Surrogate-model predictions

{"compound": "trigonal Li2CeP2(0001) on orthorhombic PbBr2(001)", "method": "ML-predicted r²SCAN+rVV10", "ideal work of separation [J/m^2]": 0.37}
{"compound": "fcc Al(110) on bcc Cr(110)", "method": "ML-predicted r²SCAN+rVV10", "ideal work of separation [J/m^2]": 3.64}
{"compound": "antiperovskite Ti3InN(100) on cubic GaAs(100)", "method": "ML-predicted r²SCAN+rVV10", "remark": "this method failed a lab check: work of separation", "ideal work of separation [J/m^2]": 3}
{"compound": "tetragonal W5Si3(100) on cubic Ni3Ge(100)", "method": "ML-predicted r²SCAN+rVV10", "ideal work of separation [J/m^2]": 4.66}